Rough figures, taken from calculations and perturbed at random

silicon (Si), antimony–zinc complex (SbSi–ZnSi) | approximate HSE (remark: at or just beyond a band edge in HSE06) | E_CBM - E(+1/0): 1.13 eV
monoclinic zirconium dioxide, fluorine–yttrium complex (FO–YZr) | approximate HSE | E_CBM - E(+1/0): 4.34 eV